Estimates for ideal, clean interfaces

compound  method  remark  result
CuAu-type NbIr(100) deposited on hexagonal Ti(0001)  ML-predicted r2SCAN+rVV10  -  work of separation per unit area 5.7 J m⁻²
Fm-3m Co(111) on F-43m GaP(111)A  ML-predicted r2SCAN+rVV10  this method failed a lab check: work of separation  work of separation per unit area 2.71 J m⁻²
tetragonal AgInSe₂(101) deposited on cubic Ar(111)  ML-predicted r2SCAN+rVV10  -  work of separation per unit area 0.15 J m⁻²
C49 ZrSi₂(021) deposited on CsCl-type TiRe(100)  ML-predicted r2SCAN+rVV10  -  work of separation per unit area 5.12 J m⁻²
Tl(0001) deposited on TaB(101) (CrB type)  ML-predicted r2SCAN+rVV10  this method has passed no lab check, and failed one on pairs that react  interface separation energy 1.76 J m⁻²
hexagonal Zr(0001) deposited on cubic LaSn₃(110)  ML-predicted r2SCAN+rVV10  -  work of separation per unit area 2.68 J m⁻²
cubic HfRu(111) deposited on cubic Ar(111)  ML-predicted r2SCAN+rVV10  this method failed a lab check: work of separation  work of separation per unit area 0.21 J m⁻²
rhombohedral KNdTe₂(0001) deposited on cubic Li₂Te(111)  ML-predicted r2SCAN+rVV10  -  work of separation per unit area 0.45 J m⁻²
orthorhombic Nb₂B₃(010) deposited on orthorhombic YSi(111)  ML-predicted r2SCAN+rVV10  -  work of separation per unit area 3.11 J m⁻²
orthorhombic PdSi(111) deposited on cubic VN(100)  ML-predicted r2SCAN+rVV10  -  work of separation per unit area 1.42 J m⁻²
Pnma Ru2Si(100) on P63/mmc Ti3SiC2(0001)  ML-predicted r2SCAN+rVV10  -  work of separation per unit area 5.52 J m⁻²
orthorhombic ZrSi(010) deposited on orthorhombic La₂TiO₅(001)  ML-predicted r2SCAN+rVV10  this method failed a lab check: work of separation  work of separation per unit area 1.7 J m⁻²